compound & functional & remark & density [g/cm3] \\
\hline
amorphous Ge18Se36Te46 & ML-r2SCAN+rVV10 & a learned potential made the glass & 4.95 \\
amorphous HfO$_{2}$-BaO-SiO$_{2}$ (30 mol% BaO and 19 mol% SiO$_{2}$, balance HfO$_{2}$) & ML-r2SCAN+rVV10 & a learned potential made the glass & 6.61 \\
amorphous Si$_{0.61}$Zr$_{0.24}$Ge$_{0.15}$O$_{2}$ & ML-r2SCAN+rVV10 & a learned potential made the glass & 3.09 \\
amorphous Ta42Ni35La23 oxide & ML-r2SCAN+rVV10 & a learned potential made the glass & 7.18 \\
amorphous Ge$_{34}$Sb$_{24}$Si$_{3}$Te$_{39}$ & ML-r2SCAN+rVV10 & a learned potential made the glass & 5.57 \\
Al$_{15}$Co$_{22}$Fe$_{41}$Zr$_{22}$ glass & ML-r2SCAN & a learned potential made the glass & 6.91 \\
amorphous Al$_{2}$O$_{3}$-HfO$_{2}$-ZrO$_{2}$ (32.3 mol% ZrO$_{2}$ and 24.2 mol% Al$_{2}$O$_{3}$, balance HfO$_{2}$) & ML-r2SCAN+rVV10 & a learned potential made the glass & 6.34 \\
amorphous La$_{2}$O$_{3}$-HfO$_{2}$-B$_{2}$O$_{3}$ (38 mol% La$_{2}$O$_{3}$ and 2.8 mol% B$_{2}$O$_{3}$, balance HfO$_{2}$) & ML-r2SCAN+rVV10 & a learned potential made the glass & 7.38 \\